# Neural-network predictions (not calculations)

Formula & Space group & Theory & Reflectance R(λ$_{dip}$) [%] \\
\hline
IrRuScSi & F$\bar{4}$3m & ML-r2SCAN & 39.8 \\
In$_6$Mg$_{11}$Nb$_{15}$Rh$_{22}$ & P6$_3$mc & ML-r2SCAN & 52.0 \\
Cu$_4$Hf$_3$Si$_6$ & Pmma & ML-r2SCAN & 49.9 \\
Ca2MgRh4Sn3 & P-4m2 & ML-r2SCAN & 52.2 \\
ThSbCe & P4/nmm & ML-r2SCAN+rVV10 & 40.8 \\
La5RhS4 & Immm & ML-r2SCAN+rVV10 & 20.9 \\
HfCoNb3 & Cmcm & ML-r2SCAN & 55.7 \\
MgNiSr$_2$Zn$_6$ & P$\bar{3}$m1 & ML-r2SCAN & 57.1 \\
Bi$_2$NbSb & Cm & ML-r2SCAN+rVV10 & 54.5 \\
DyGaTa & P4/nmm & ML-r2SCAN & 45.4 \\
CaCuInPt & Cmc2$_1$ & ML-r2SCAN & 43.4 \\
GeLa$_6$Se$_5$ & C2/m & ML-r2SCAN+rVV10 & 17.5 \\
AgHg$_3$ & Pm$\bar{3}$n & ML-r2SCAN & 51.6 \\
Ge$_2$Pt & Pnnm & ML-r2SCAN & 40.2 \\
Sc4AlIr2Sb & R-3m & ML-r2SCAN & 37.5 \\
OTa$_5$V$_6$ & C2/m & ML-r2SCAN & 51.1 \\
P$_4$Sn$_5$Zn & I4/mmm & ML-r2SCAN & 64.0 \\
Ni4GeAlC2 & P-6m2 & ML-r2SCAN & 43.0 \\
C$_{16}$Ta$_{21}$Tm$_3$ & P$\bar{3}$m1 & ML-r2SCAN & 44.7 \\
Mg$_2$P$_2$Sc & P$\bar{3}$m1 & ML-r2SCAN & 21.6 \\
NiPtSi$_2$Sr & I$\bar{4}$m2 & ML-r2SCAN & 34.2 \\
CoGe$_2$Hf$_3$Sc & Fm$\bar{3}$m & ML-r2SCAN & 44.1 \\
InPd$_2$Ru$_3$ & P4/mmm & ML-r2SCAN & 64.1 \\
AsPt$_3$Y & I4mm & ML-r2SCAN & 46.0 \\
AlAuCaGa & Cmc2$_1$ & ML-r2SCAN & 51.4 \\
HOS$_2$Tc & P4/nmm & ML-r2SCAN & 30.5 \\
AsGa$_5$Zn$_5$ & P$\bar{6}$m2 & ML-r2SCAN & 75.9 \\
Ni2InAu & Pmmn & ML-r2SCAN & 43.4 \\
Rh$_2$SnY & I4/mmm & ML-r2SCAN & 40.7 \\
Mg3IrPd2Ge3 & P-62m & ML-r2SCAN & 39.9 \\
In$_6$MgNiSr$_2$ & P$\bar{3}$m1 & ML-r2SCAN & 56.4 \\
Ge$_2$PdPt$_7$YZr$_4$ & R$\bar{3}$m & ML-r2SCAN & 45.5 \\